# Surrogate-model predictions for materials that may not exist (not simulated directly)

Within ML-r2SCAN+rVV10, amorphous Ag55Ti23Ga22 oxide (remark: a learned potential made the glass) is found to have a mean bond length of 2.197 Å.